Properties predicted by machine learning for known or invented materials (not first-principles results)

With ML-rev-vdW-DF2, we obtain for Pd2Ge3O3 (No. 148) a ΔHf of -0.97 eV/atom. With ML-r²SCAN, we obtain for In3GdO6 (No. 54) an electron band mass of 0.28 mₑ. With ML-r²SCAN+U, we obtain for Hg2NiB2O6 (No. 148) an effective mass of holes of 3.04 mₑ. With ML-r²SCAN with HSE06 band edges, we obtain for Ru2Si deposited on ZnO(10-10) (remark: this method failed a lab check) an n-type Schottky barrier height of -0.12 eV. With ML-r²SCAN with hybrid band edges, we obtain for amorphous Lu0.6P0.4O1.16N0.5 on GaN (remark: a learned potential made the glass; this method failed a lab check) a CBM of Lu0.6P0.4O1.16N0.5 relative to GaN of 2.48 eV. Calculations on Ru2B3 on GaSb(110) with ML-r²SCAN with HSE06 band edges (remark: this method failed a lab check) yield an n-type Schottky barrier height of 0.22 eV. Calculations on Ba3Ca12Eu4Co34Au6 (P4mm) with ML-r²SCAN yield a plasma energy ħω_p of 2.06 eV. With ML-r²SCAN, we obtain for AgPd3Mg (No. 15) a bulk modulus B0 of 133 GPa. Calculations on Sc17AlMo3O36 (P1) with ML-r²SCAN+rVV10 yield a predicted band gap of 2.73 eV. With an ML model of a dielectric-dependent hybrid + spin-orbit coupling, we obtain for β-In0.5Ga1.5O3/β-Al0.5In0.5GaO3 on β-AlIn0.5Ga0.5O3(001) (remark: this method failed a lab check) a CBM of β-Al0.5In0.5GaO3 relative to β-In0.5Ga1.5O3 of 0.30 eV. With ML-r²SCAN, we obtain for AuLaOTe (No. 67) an effective mass of holes of 0.36 mₑ. Calculations on a-Ge6S39Se55 with ML-r²SCAN with HSE06's shift (remark: a learned potential made the glass; this method failed a lab check) yield a predicted Tauc gap energy ET of 1.82 eV.